Compound & Space group & System & Functional & Remark & Result \\
\hline
amorphous SiO2/HfO2 gate stack with 75% U–25% Be oxide dipole layer & - & - & ML-DFT-r2SCAN & a learned potential made the glass; this method failed a lab check; the HfO2 is largely crystalline & threshold shift -0.142 V \\
Mg2ZrNbO5N & Pbca & (010) surface plane & ML-DFT-r2SCAN & - & ionization energy 6.07 eV \\
SnO2(101)/Ag(001) interface & - & - & ML-r²SCAN+rVV10 with HSE06 band edges & - & electron barrier -0.12 eV \\
ZrCoAs2 & P4/nmm & (112) surface & ML-DFT-r2SCAN & - & surface energy 1.20 J/m2 \\
Li3BS3 & Pnma & Cd on B's site, in the growth that favours it most & ML-r²SCAN with HSE06 band edges & further charges may be stable & formation energy with Fermi level in mid gap 1.40 eV \\
Nb3V on amorphous HfO2 & - & - & ML-DFT-r2SCAN & a learned potential made the glass & unrelaxed work of separation 3.22 J/m² \\
amorphous Sb0.31Ge0.3Se0.29Te0.1 & - & - & ML-r²SCAN+rVV10 & a learned potential made the glass & Young's modulus 29.5 GPa \\
Y2Co2GeC & Immm & (112) surface plane & ML-RPBE & - & adsorption energy of Cl by RPBE -2.24 eV \\